A fitted model's guesses for real and hypothetical materials.

ML-r²SCAN gives In$_{8}$FeAl$_{2}$ (#71) a θ$_{D}$ of 177 K.

ML-r²SCAN predicts that Be$_{28}$AlPd$_{9}$Pt$_{7}$ (#166) has a θ$_{D}$ of 469 K.